Learned estimates of DFT results for possibly hypothetical materials

ML-r²SCAN run on Mo3 Pt1 Ta4 in #47 finished: shear modulus = 98 GPa
ML-r²SCAN run on C1 N4 Zr2 in #14 finished: shear modulus = 58 GPa
ML-r2SCAN+U run on Lu9 Ni4 O29 Pd4 in #8 finished: shear modulus = 77 GPa
ML-r²SCAN run on As1 Co2 Ge1 Sr1 in #107 finished: shear modulus = 49 GPa
ML-r²SCAN run on LaNb3Ga2B4 in C2/c finished: shear modulus = 105 GPa
ML-r2SCAN+rVV10 run on Ge1 S3 Tl2 in #2 finished: shear modulus = 8.4 GPa
ML-r2SCAN+U run on O6 Re1 V3 in #146 finished: shear modulus = 84 GPa
ML-r²SCAN run on Ni9 Ta2 W1 in #139 finished: shear modulus = 103 GPa
ML-r²SCAN run on ZrCoPdIn in F-43m finished: shear modulus = 63 GPa
ML-r²SCAN run on Ba3Ag4In4 in Immm finished: shear modulus = 13.4 GPa
ML-r2SCAN+rVV10 run on C15H18N2 in #2 finished: shear modulus = 4.9 GPa
ML-r2SCAN+U run on MnFe5OsSi11 in P1 finished: shear modulus = 138 GPa